Properties predicted by machine learning for known or invented materials

With ML-r2SCAN meta-GGA, we obtain for rhombohedral SrBe<sub>12</sub>C<sub>5</sub>N<sub>2</sub> (01-18) (space group R-3m, no. 166) an ionization energy of 2.93 eV.
With ML-r2SCAN+rVV10 with HSE06 band edges, we obtain for rock salt-structured KBr(001) covered by Pt(001) an electron barrier of 2.69 eV.
With ML-r2SCAN and r2SCAN+rVV10, we obtain for monoclinic Sc<sub>2</sub>TlGaTe<sub>6</sub> (space group C2/c, no. 15) a static permittivity of 21.5.
Calculations on hexagonal Y<sub>3</sub>AlVS<sub>7</sub> (space group P6<sub>3</sub>, no. 173) with ML-r2SCAN+rVV10 (remark: without LO-TO splitting) yield a top optical phonon of 496 cm-1.
Calculations on monoclinic Ca<sub>3</sub>Zr<sub>5</sub>Cu<sub>3</sub>B<sub>3</sub>N<sub>7</sub> (space group Pm, no. 6) with ML-r2SCAN meta-GGA yield a predicted band gap of 0.00 eV.
Calculations on the (100) surface of V4Mg3 (space group I4/mmm) with ML-r2SCAN meta-GGA yield a surface energy of 1.56 J/m2.
Calculations on tetragonal LiRuAlSi (space group P4mm, no. 99) with ML-r2SCAN meta-GGA (remark: without LO-TO splitting) yield a top optical phonon of 463 cm-1.
With ML-r2SCAN+rVV10, we obtain for rhombohedral AlAsO<sub>3</sub> (space group R-3, no. 148) a mean electron mass of 1.54 m_e.